Estimates for ideal, clean interfaces

With ML-predicted r2SCAN+rVV10, we obtain for anti-ThCr2Si2-type Gd2BiO2 (101) deposited on β-PbF2 (111) (remark: this method failed a lab check: work of separation) a W_sep of 1.3 J/m².
With ML-predicted r2SCAN+rVV10, we obtain for α-Al (110) deposited on hexagonal HfB2 (0001) a W_sep of 3.8 J/m².
Calculations on orthorhombic La3TaO7 (110) deposited on InSe (0001) [P6_3/mmc] with ML-predicted r2SCAN+rVV10 yield a W_sep of 0.3 J/m².
With ML-predicted r2SCAN+rVV10, we obtain for Na (110) on a ZrO2 (100) (polar orthorhombic hafnia type) substrate (remark: this method failed a lab check: a work of adhesion's change between two substrates) a W_sep of 0.9 J/m².
Calculations on antifluorite Be2C (111) deposited on orthorhombic Rb2PtS2 (001) with ML-predicted r2SCAN+rVV10 yield a W_sep of 0.3 J/m².
With ML-predicted r2SCAN+rVV10, we obtain for Sn (100) on a Zr-terminated orthorhombic perovskite-structured SrZrO3 (010) substrate (remark: this method failed a lab check: a work of adhesion's change between two substrates) a W_sep of 0.7 J/m².
With ML-predicted r2SCAN+rVV10, we obtain for P63/mmc Ru(0001) on Fm-3m La(110) a W_sep of 3.3 J/m².
Calculations on tetragonal NbPd3 (001) deposited on bcc Mo (100) with ML-predicted r2SCAN+rVV10 yield a W_sep of 4.9 J/m².
Calculations on Fd-3m LiZn(111) on I41/amd Sn(100) with ML-predicted r2SCAN+rVV10 yield a W_sep of 1.2 J/m².
Calculations on P63/mmc Er(10-10) on R-3m RbSmS2(0001) with ML-predicted r2SCAN+rVV10 (remark: this method failed a lab check: work of separation) yield a W_sep of 0.2 J/m².
With ML-predicted r2SCAN+rVV10, we obtain for defect chalcopyrite ZnIn2Te4 (100) deposited on β-PbF2 (110) a W_sep of 0.2 J/m².
With ML-predicted r2SCAN+rVV10, we obtain for NaCl-type NdSb (100) deposited on B2 TbMg (110) a W_sep of 1.1 J/m².
Calculations on Fm-3m NaBr(110) on Ia-3 Mg3P2(110) with ML-predicted r2SCAN+rVV10 yield a W_sep of 0.8 J/m².
With ML-predicted r2SCAN+rVV10, we obtain for monoclinic MoO2 (100) deposited on fcc Co (100) a W_sep of 2.2 J/m².
With ML-predicted r2SCAN+rVV10, we obtain for hexagonal ZrNi3 (10-10) deposited on tetragonal Nb3B2 (111) a W_sep of 5.1 J/m².
Calculations on tetragonal Ta5Si3 (110) deposited on cubic Laves phase ScNi2 (111) with ML-predicted r2SCAN+rVV10 yield a W_sep of 4.5 J/m².